Surrogate-model predictions

We ran ML-estimated r²SCAN+rVV10 on I4/mcm Hf2Si(001) on Fm-3m Na2Se(110) (remark: this method failed a lab check: work of separation) and found that its work of separation is 1.4 J/m².
We ran ML-estimated r²SCAN+rVV10 on Pt(001) in contact with Y-terminated YB2(0001) (remark: this method has passed no lab check, and failed one on pairs that react) and found that its work of separation is 5.3 J/m².
When orthorhombic PtGe2(010)/TiO2(100) [P4_2/mnm] is calculated with ML-estimated r²SCAN+rVV10 (remark: this method failed a lab check: work of separation), the work of separation is 0.7 J/m².
We ran ML-estimated r²SCAN+rVV10 on orthorhombic Y4C5(100)/cubic Ir(100) and found that its work of separation is 3.2 J/m².
We ran ML-estimated r²SCAN+rVV10 on Fddd TiGe2(111) on P63/mmc CaIn2P2(10-12) (remark: this method failed a lab check: work of separation) and found that its work of separation is 1.3 J/m².
When Im-3m Ta(110) on P-43m Cu3NbSe4(110) is calculated with ML-estimated r²SCAN+rVV10 (remark: this method failed a lab check: work of separation), the work of separation is 1.9 J/m².
When Fd-3m YPt2(111) on Fm-3m Au(100) is calculated with ML-estimated r²SCAN+rVV10, the work of separation is 3.3 J/m².
We ran ML-estimated r²SCAN+rVV10 on tetragonal ZnSnAs2(100)/rhombohedral LaCuO2(01-12) and found that its work of separation is 0.8 J/m².
When rhombohedral NaHoS2(10-11)/orthorhombic CaPtO3(110) is calculated with ML-estimated r²SCAN+rVV10, the work of separation is 1.8 J/m².
When cubic V(100)/cubic Rb2O(111) is calculated with ML-estimated r²SCAN+rVV10 (remark: this method failed a lab check: work of separation), the work of separation is 0.4 J/m².
When P-3m1 Ti2O(0001) on Pnma SrCaSi(100) is calculated with ML-estimated r²SCAN+rVV10 (remark: this method failed a lab check: work of separation), the work of separation is 1.4 J/m².
When P4/mbm Ta3B2(100) on P6/mmm ZrB2(10-11) is calculated with ML-estimated r²SCAN+rVV10, the work of separation is 4.3 J/m².
When tetragonal In(001)/tetragonal BaAu2O4(112) is calculated with ML-estimated r²SCAN+rVV10 (remark: this method failed a lab check: work of separation), the work of separation is 3 J/m².
When P63/mmc NiAs(10-11) on Pnma Ru2Si(001) is calculated with ML-estimated r²SCAN+rVV10, the work of separation is 3 J/m².
We ran ML-estimated r²SCAN+rVV10 on hexagonal VB2(10-12)/tetragonal TaMoN(001) and found that its work of separation is 3.3 J/m².
We ran ML-estimated r²SCAN+rVV10 on hexagonal TiB2(0001)/trigonal MgBr2(0001) (remark: this method failed a lab check: work of separation) and found that its work of separation is 0.3 J/m².
When Fd-3m Ti2C(100) on P6/mmm NbAu2(11-20) is calculated with ML-estimated r²SCAN+rVV10, the work of separation is 3.4 J/m².
We ran ML-estimated r²SCAN+rVV10 on cubic GaSb(100)/cubic ScPtSb(100) and found that its work of separation is 2 J/m².
When Pm-3n V3Ge(100) on Fd-3m MgCu2(100) is calculated with ML-estimated r²SCAN+rVV10, the work of separation is 3.5 J/m².
When I41/amd ThCl4(100) on P-43m Cu3NbS4(110) is calculated with ML-estimated r²SCAN+rVV10, the work of separation is 0.5 J/m².
When orthorhombic LaRh(010)/tetragonal NbIr(101) is calculated with ML-estimated r²SCAN+rVV10, the work of separation is 2.6 J/m².
We ran ML-estimated r²SCAN+rVV10 on hexagonal Pd2Si(0001)/monoclinic Sr2Ru3O10(100) and found that its work of separation is 1.9 J/m².
We ran ML-estimated r²SCAN+rVV10 on cubic PaIr3(100)/monoclinic Sr2Ru3O10(10-1) and found that its work of separation is 4.6 J/m².
When cubic HoTl(100)/tetragonal Zr3Te(100) is calculated with ML-estimated r²SCAN+rVV10, the work of separation is 2.6 J/m².
When hexagonal NbGe2(10-10)/tetragonal Ti5Si4(001) is calculated with ML-estimated r²SCAN+rVV10, the work of separation is 3.4 J/m².
When orthorhombic CuTe(001)/orthorhombic Ir2Si(001) is calculated with ML-estimated r²SCAN+rVV10, the work of separation is 1.1 J/m².
We ran ML-estimated r²SCAN+rVV10 on tetragonal Ni3P(100)/hexagonal Zr5Al3C(10-11) and found that its work of separation is 4.4 J/m².
When Fm-3m Pd(111) on R-3m B6O(0001) is calculated with ML-estimated r²SCAN+rVV10 (remark: this method failed a lab check: work of separation), the work of separation is 4.3 J/m².
When Fd-3m Ti2C(111) on P63/mmc Mg(10-10) is calculated with ML-estimated r²SCAN+rVV10, the work of separation is 2.9 J/m².
When Pm-3m NdZn(111) on Cmce Ga(100) is calculated with ML-estimated r²SCAN+rVV10, the work of separation is 2.2 J/m².
We ran ML-estimated r²SCAN+rVV10 on orthorhombic MoGe2(001)/cubic FeCo(110) and found that its work of separation is 3.6 J/m².
We ran ML-estimated r²SCAN+rVV10 on orthorhombic NbB(010)/rhombohedral CaCN2(01-12) (remark: this method failed a lab check: work of separation) and found that its work of separation is 1.2 J/m².